ML-DFT (r2SCAN) predicts that orthorhombic Ba2Al12In4Pd5Ru3 (Imm2) has an interband part of Im ε(ω) at a photon energy of 0.75 eV of 40.4.
ML-DFT (r2SCAN) predicts that tetragonal BaPdIrP2 (I-4m2) has an interband part of Im ε(ω) at a photon energy of 0.75 eV of 25.5.
ML-DFT (r2SCAN) gives Sb2NiSn6 (Cmmm) an interband part of Im ε(ω) at a photon energy of 0.75 eV of 69.
ML-DFT (r2SCAN) predicts that Y3Ta2Ga3Si6Ir (R32) has an interband part of Im ε(ω) at a photon energy of 0.75 eV of 34.8.
ML-r2SCAN+rVV10 gives La6MgBeSe2 (Pmmm) an interband part of Im ε(ω) at a photon energy of 0.75 eV of 44.7.
ML-DFT (r2SCAN) predicts that tetragonal Ti5Al2Ga5Cu5Si3 (P4/nmm) has an interband part of Im ε(ω) at a photon energy of 0.75 eV of 36.9.
ML-r2SCAN+rVV10 gives PtTeSe4 (C2/m) an interband part of Im ε(ω) at a photon energy of 0.75 eV of 5.03.
ML-DFT (r2SCAN) gives orthorhombic Ce4O4Se3 (Pbam) an interband part of Im ε(ω) at a photon energy of 0.75 eV of 1.40.
ML-DFT (r2SCAN) predicts that hexagonal V6TeTi2 (P-62m) has an interband part of Im ε(ω) at a photon energy of 0.75 eV of 54.
ML-DFT (r2SCAN) predicts that hexagonal GdAlB4 (P6/mmm) has an interband part of Im ε(ω) at a photon energy of 0.75 eV of 20.9.
ML-DFT (r2SCAN) predicts that La6Ag2Au (P-3m1) has an interband part of Im ε(ω) at a photon energy of 0.75 eV of 54.
ML-DFT (r2SCAN) predicts that orthorhombic CoHf3Cd8 (C222) has an interband part of Im ε(ω) at a photon energy of 0.75 eV of 47.4.
ML-r2SCAN+rVV10 predicts that monoclinic La6AuSe5 (C2/m) has an interband part of Im ε(ω) at a photon energy of 0.75 eV of 40.1.
ML-DFT (r2SCAN) predicts that rhombohedral TeMgNiCu (R3m) has an interband part of Im ε(ω) at a photon energy of 0.75 eV of 11.9.
ML-DFT (r2SCAN) predicts that monoclinic Mo2In3Zn4 (C2/m) has an interband part of Im ε(ω) at a photon energy of 0.75 eV of 21.2.
ML-DFT (r2SCAN) gives Pu6HgS8 (Fm-3m) an interband part of Im ε(ω) at a photon energy of 0.75 eV of 14.0.
ML-DFT (r2SCAN) gives tetragonal ScZr2Rh9 (P4/mmm) an interband part of Im ε(ω) at a photon energy of 0.75 eV of 43.2.
ML-DFT (r2SCAN) predicts that orthorhombic Mg3ZnSn3 (Cmmm) has an interband part of Im ε(ω) at a photon energy of 0.75 eV of 69.
ML-DFT (r2SCAN) predicts that rhombohedral SrV3Si7 (R-3c) has an interband part of Im ε(ω) at a photon energy of 0.75 eV of 25.6.
ML-DFT (r2SCAN) gives orthorhombic Y2PtCuGa4 (Amm2) an interband part of Im ε(ω) at a photon energy of 0.75 eV of 27.8.
ML-DFT (r2SCAN) gives tetragonal NbVSe8 (P422) an interband part of Im ε(ω) at a photon energy of 0.75 eV of 11.0.
ML-DFT (r2SCAN) predicts that tetragonal Sc2Pt4AuFe3 (P-4m2) has an interband part of Im ε(ω) at a photon energy of 0.75 eV of 48.3.
ML-DFT (r2SCAN) predicts that Zn3Fe2Cu4Pd9 (P-3m1) has an interband part of Im ε(ω) at a photon energy of 0.75 eV of 52.
ML-DFT (r2SCAN) gives rhombohedral Zr2BeAl3 (R-3m) an interband part of Im ε(ω) at a photon energy of 0.75 eV of 34.3.
ML-DFT (r2SCAN) gives tetragonal W2Ba (I4/mcm) an interband part of Im ε(ω) at a photon energy of 0.75 eV of 26.0.
ML-DFT (r2SCAN) predicts that orthorhombic ScTi3Ga4 (Cmcm) has an interband part of Im ε(ω) at a photon energy of 0.75 eV of 35.9.
ML-DFT (r2SCAN) predicts that TiCu2Al3 (Cmmm) has an interband part of Im ε(ω) at a photon energy of 0.75 eV of 30.3.
ML-DFT (r2SCAN) gives rhombohedral Ni6ZnGa8 (R-3) an interband part of Im ε(ω) at a photon energy of 0.75 eV of 20.8.
ML-DFT (r2SCAN) gives cubic NdTl3 (Pm-3m) an interband part of Im ε(ω) at a photon energy of 0.75 eV of 52.
ML-r2SCAN+rVV10 predicts that rhombohedral Sc8Ti3Te7As4P (R-3m) has an interband part of Im ε(ω) at a photon energy of 0.75 eV of 16.7.
ML-DFT (r2SCAN) gives La2RhIrB (P4/nmm) an interband part of Im ε(ω) at a photon energy of 0.75 eV of 28.6.
ML-DFT (r2SCAN) predicts that rhombohedral Ni3PtZn4 (R3) has an interband part of Im ε(ω) at a photon energy of 0.75 eV of 46.8.